## RbSe$_4$V (space group P4/nbm, #125)
ML-r2SCAN+rVV10 results
average electron effective mass: 1.82 m_0

## CaO$_4$TaTl (space group Pnma, #62)
ML-DFT (r2SCAN) results
bulk modulus B: 59 GPa

## film of Pd(001) on Al-terminated LiAlO$_2$(101) (γ-LiAlO2 structure)
ML-r2SCAN+rVV10 results
remark: this method failed a lab check
work of separation: 1.48 J/m^2

## CsNaAl2Cl8 (space group R-3)
ML-r2SCAN+rVV10 results
estimated electronic band gap: 6.32 eV